Machine-learning estimates, not calculations

surrogate HSE06 predicts that the (Sc$_{\mathrm{Hf}}$–N$_{\mathrm{O}}$) defect complex in baddeleyite-type HfO$_{2}$ (remark: shallow levels aren't counted) has an ε(4+/3+) − E$_{v}$ of 0.75 eV.